None of the values below was calculated or measured; each is a machine-learned estimate of what the named method would yield. Some random noise has been added.

Using ML-estimated HSE06, we find that the E_bind (energy cost of separating the pair) for neutral defects for the N–Ag complex (N_{As}–Ag_{i}) in zincblende BAs is 2.63 eV.
Q: What is the ML-estimated HSE06 defect-defect binding energy for the nearest-neighbour pair of the Cl_S substitutional defect and a single O atom replacing S in single-layer WS2 (remark: all defects neutral)? A: 0.8 eV.
The ML-estimated HSE06 functional places the pairing energy for neutral pair from neutral constituents (positive means attraction) for Mg on Zn's site next to interstitial B in InGaZnO4 (P2/m, an ordered alloy) at 1.0 eV.
The ML-estimated HSE06 full dissociation energy (cost of separating the cluster into a vacancy and individual dopants, all neutral) for a dopant-vacancy complex of composition Al2Se2V in diamond cubic elemental silicon (Fd3̄m) is 7.5 eV.
Our ML-estimated HSE06 estimate of the binding energy (positive if they attract) (between neutral defects) for a defect pair of an interstitial zirconium atom and an interstitial nitrogen atom in gallium(III) arsenide (GaAs) is 3.1 eV.
Applied to P on Sb's site next to interstitial Cr in zinc-blende GaSb (F-43m), ML-estimated HSE06 gives the pairing energy (neutral pair from neutral constituents, positive if bound) as 0.1 eV.
System: a defect pair in single-layer WS2 with F on the S sublattice next to one Al atom adsorbed on the sheet; functional: ML-estimated HSE06; pair stabilization energy (energy saved by combining two neutral defects into a neutral complex): about 0.95 eV.
For an interface holding 8.2 atoms/nm² of C between Pt(001) and SiO2(101) (α-cristobalite type) (remark: this method failed a lab check: a work of adhesion's change between two substrates), the ML-estimated r²SCAN+rVV10 relaxed separation energy per unit area is 0.5 J/m^2.
Modelling the scandium-nitrogen pair ($\mathrm{Sc_{i}}$–$\mathrm{N_{i}}$) in hafnium zirconium oxide (HfZrO$_{4}$) (Pc, alloy with ordered site occupancy) with ML-estimated HSE06, one finds that the E$_{b}$ (> 0 is attractive) for neutral pair from neutral constituents is 4.2 eV.
[ML-estimated HSE06] The complex binding energy (neutral pair from neutral constituents, positive = bound) for a defect pair of C at an interstitial site and vanadium at an interstitial site in cubic Sc2O3 (#206) is about 4.2 eV.
For reference, the ML-estimated HSE06 binding energy (positive if they attract) (between neutral defects) for a defect pair of a F substitutional on O and a Cl substitutional on O in rutile germanium(IV) oxide is about 0.1 eV.
The ML-estimated HSE06 functional places the binding energy of the complex (energy cost of separating the pair) for neutral defects for a pair made of substitutional S and substitutional vanadium in diamond-cubic germanium at 1.5 eV.
If ML-estimated HSE06 is used for the As3V cluster in diamond cubic Si (Fd-3m, #227) with an extra Cr atom between lattice sites attached, the resulting interstitial detachment energy (cost of moving the added interstitial far from the cluster, all species neutral) is 2.1 eV.
